Na2Cu2O3 (space group I41/amd, tetragonal), Na and Cu on each other's sites, charge: 0 by ML-DFT (r2SCAN) => formation energy of a close antisite pair 1.3 eV
Y2OSeF2 (space group R-3m, rhombohedral) by ML-DFT (r2SCAN) => electron effective mass m* 1.2 m0